Estimates, from a fitted model

For each compound: ML-estimated heat conductivity [W/mK]; ML-estimated enthalpy of formation from the elements [eV/atom]; ML-estimated atomic volume Ω [Å³]
Li3Bi4Se9Sb: 0.60, -0.58, 25.4
AgScSe2: 1.1, -1.2, 22.1
LaNaBi2: 14, -0.8, 31.4
SiMnRh: 10, -0.64, 13.91
Nb2GaSe6: 2.1, -0.9, 22.7
BaCu1.98Ag0.02S2: 0.65, -1.1, 19.51
LiTaMn2: 18, -0.07, 13.85
Ba2EuP2: 1.3, -1.3, 33.1
DyCa4Sc3O10: 2.0, -3.7, 13.21
LaPS4: 1.6, -1.3, 24.1
Cs8GeS6: 0.49, -1.3, 37.4
K3Nd7Ti6O24: 1.9, -3.4, 13.08
LiAg9S5: 0.32, -0.24, 19.27
Ca0.42Sr0.58F2: 4.1, -4.2, 15.08
Sr3P4S13: 1.4, -1.0, 24.0
Be0.2Zn0.8Se (F-43m, #216): 5.4, -0.9, 21.5
Na0.62Cu0.38In5S8: 1.7, -0.77, 22.8
RbSbPb3S2O7: 0.9, -1.4, 18.67
LiV5Se8: 2.1, -0.9, 19.04
TlPS2: 1.1, -0.33, 25.1
HoSnTe3: 1.2, -0.9, 32.1
GdCu4B3O10: 2.8, -2.0, 10.69
Ca2.95Fe0.05Al2Si3O12H0.28: 6.0, -3.4, 10.36
Rb4HgCl6: 0.53, -1.9, 32.2
Cr2HgAu7F29: 0.9, -1.4, 15.18
PrNiS: 9, -1.4, 18.96
Cs2Na3Dy3Sb2S10: 0.69, -1.5, 26.5
Ir0.98Te0.02: 110, 0.03, 14.35
Y2Rb3Bi3O9: 1.1, -2.1, 18.91
Eu2NiGe2S6O: 1.4, -1.4, 21.9
CdAg8S6: 0.30, -0.21, 20.1
Ga0.49Fe2.51O4: 6.2, -1.8, 10.46